Estimates for ideal, clean interfaces

{"formula": "YGe3 (010) on an Au (111) substrate", "xc": "estimated r²SCAN+rVV10", "work of separation (WoS) [J/m²]": 2.68}
{"formula": "MgS (100) on a Ca2AsI (0001) substrate", "xc": "estimated r²SCAN+rVV10", "work of separation (WoS) [J/m²]": 0.19}
{"formula": "hexagonal YSi2 (10-10) on a FePt (100) substrate", "xc": "estimated r²SCAN+rVV10", "work of separation (WoS) [J/m²]": 4.1}
{"formula": "In (110) on a Rb2S3 (110) substrate", "xc": "estimated r²SCAN+rVV10", "remark": "this method failed a lab check: work of separation", "work of separation (WoS) [J/m²]": 0.32}
{"formula": "Pbcn FeAl3Si2(110) on P4/mmm NbIr(101)", "xc": "estimated r²SCAN+rVV10", "work of separation (WoS) [J/m²]": 3.93}
{"formula": "Pm-3m PrCd(110) on Fm-3m Pt(111)", "xc": "estimated r²SCAN+rVV10", "work of separation (WoS) [J/m²]": 4}
{"formula": "InTe (100) on a PaAs2 (001) substrate", "xc": "estimated r²SCAN+rVV10", "work of separation (WoS) [J/m²]": 0.7}
{"formula": "Mg2Si (110) on a Mg2SiO4 (100) substrate", "xc": "estimated r²SCAN+rVV10", "work of separation (WoS) [J/m²]": 0.83}
{"formula": "P63/mmc C(0001) on P63mc GaN(0001)A", "xc": "estimated r²SCAN+rVV10", "remark": "this method failed a lab check: work of separation", "work of separation (WoS) [J/m²]": 0.49}
{"formula": "TlI (001) on a SnS2 (0001) substrate", "xc": "estimated r²SCAN+rVV10", "work of separation (WoS) [J/m²]": 0.25}
{"formula": "HfH2 (112) on a Si (111) substrate", "xc": "estimated r²SCAN+rVV10", "remark": "this method failed a lab check: work of separation", "work of separation (WoS) [J/m²]": 2.54}
{"formula": "KNbO3 (100) on a LiCl (100) substrate", "xc": "estimated r²SCAN+rVV10", "work of separation (WoS) [J/m²]": 0.3}